Estimates for ideal, clean interfaces

Compound, Theory, Remark, Result
La(001)–NaF(110) (rock salt type) interface, estimated r²SCAN+rVV10, this method failed a lab check: a work of adhesion's change between two substrates, work of interfacial separation per unit area 0.74 J/m2
hexagonal ZrB2(0001) on a GaSe(0001) [P63/mmc] substrate, estimated r²SCAN+rVV10, this method failed a lab check: work of separation, interface separation energy 1.69 J/m2